Estimated by a model fitted to DFT

| compound | symmetry | case | method | remark | result |
|---|---|---|---|---|---|
| HfZrO4 | Pc | substitutional Al on the Zr site and Be occupying one Zr site on neighbouring sites, an ordered alloy | surrogate HSE06 | - | binding energy of the +1 complex 1.33 eV |
| monoclinic HfO2 | - | F on O's site next to interstitial Cu | ML-predicted HSE06 | - | binding energy of the neutral pair 1.45 eV |
| fluorite CeO2 | - | Be occupying one Ce site and one Zn atom in place of a host Ce atom on neighbouring sites | ML-HSE06 | - | energy gain upon Be_Ce(0) + Zn_Ce(0) → Be_Ce–Zn_Ce(0) 1.27 eV |
| Ge-I | - | As occupying one Ge site next to an extra N atom between lattice sites | ML-predicted HSE06 | shallow levels aren't counted | location of ε(+1/0) above the valence band edge 0.07 eV |